ML estimates for real and hypothetical materials (not simulated directly):

ML-r²SCAN+rVV10 gives the orthorhombic Bi$_{2}$In$_{4}$Se$_{9}$ (100) surface (#38) an E$_{vac}$ − E$_{VBM}$ of 5.8 eV.

ML-r²SCAN+U+rVV10 predicts that the monoclinic CuO$_{3}$Ti (100) surface (#14) has an E$_{vac}$ − E$_{VBM}$ of 6.7 eV.

ML-r²SCAN gives the (11-1) surface of AgTaS3 (Cc) an E$_{vac}$ − E$_{VBM}$ of 6.0 eV.

ML-r²SCAN+U gives the hexagonal AlBa$_{2}$NbO$_{6}$ (11$\bar{2}$1) surface (#194) an E$_{vac}$ − E$_{VBM}$ of 5.3 eV.

ML-r²SCAN+rVV10 predicts that the triclinic CuP$_{15}$ (1$\bar{1}$1) surface (#2) has an E$_{vac}$ − E$_{VBM}$ of 5.4 eV.

ML-r²SCAN gives the trigonal Ba$_{3}$CoO$_{9}$Ru$_{2}$ (01$\bar{1}$1) surface (#164) an E$_{vac}$ − E$_{VBM}$ of 3.7 eV.

ML-r²SCAN predicts that the (210) surface of Cs2CaPdF6 (Fm-3m) has an E$_{vac}$ − E$_{VBM}$ of 5.0 eV.

ML-r²SCAN+rVV10 predicts that the (10-10) surface of InZr3N5 (P63mc) has an E$_{vac}$ − E$_{VBM}$ of 4.7 eV.

ML-r²SCAN+U predicts that the (210) surface of Sc2TiO5 (Pnma) has an E$_{vac}$ − E$_{VBM}$ of 6.9 eV.

ML-r²SCAN+rVV10 gives the tetragonal ordered MnSe$_{0.2}$Te$_{0.8}$ (110) surface (#107) an E$_{vac}$ − E$_{VBM}$ of 5.0 eV.

ML-r²SCAN predicts that the orthorhombic Li$_{2}$O$_{5}$Zr$_{2}$ (010) surface (#37) has an E$_{vac}$ − E$_{VBM}$ of 6.2 eV.

ML-r²SCAN gives the (010) surface of Na2CdSiSe2S2 (Pc) an E$_{vac}$ − E$_{VBM}$ of 5.4 eV.

ML-r²SCAN+U gives the trigonal HfO$_{2}$ (10$\bar{1}$2) surface (#152) an E$_{vac}$ − E$_{VBM}$ of 7.2 eV.

ML-r²SCAN predicts that the orthorhombic Br$_{2}$Cl$_{2}$Os (131) surface (#65) has an E$_{vac}$ − E$_{VBM}$ of 6.4 eV.

ML-r²SCAN gives the tetragonal CrO$_{5}$V (001) surface (#85) an E$_{vac}$ − E$_{VBM}$ of 6.9 eV.

ML-r²SCAN+U predicts that the (100) surface of CuNb2O6 (Pbcn) has an E$_{vac}$ − E$_{VBM}$ of 7.1 eV.